CaYSi₂Pd₆ (space group #5) by ML-DFT (r2SCAN) -> Drude plasma frequency 3.47 eV
ThNbTe₃ (space group #164) by ML-r2SCAN+rVV10 -> Drude plasma frequency 1.57 eV
TaPa₂Sn (space group #40) by ML-DFT (r2SCAN) -> unscreened plasma frequency ωp from the r²SCAN functional 2.66 eV
Cu₃Sb (copper(I) antimonide) (space group #139) by ML-r2SCAN, from the Fermi surface -> mean plasma energy ħω_p 6.35 eV